Estimates, from a fitted model

Columns: ML-estimated coefficient of linear thermal expansion [10⁻⁶ K⁻¹]; ML-estimated formation enthalpy [eV/atom]; ML-estimated Debye temperature θ_D [K]
Br3O13TlV2 [Ima2, #46] is 23.9 -0.81 242
P5Si3 is 9.0 -0.24 556
Ba3Bi4V6O24 is 10.1 -2.33 286
V2MgBaSi3O13 is 6.2 -2.94 515
Cd2Ni is 17.6 -0.06 235
Ga2AlTi3 is 11.3 -0.47 463
NaSc0.13Te1.87O6 is 13.0 -1.40 400
In0.6Al1.377Fe0.028Si0.995O5 is 4.4 -3.04 656
K2GeSe4 is 27.5 -0.86 164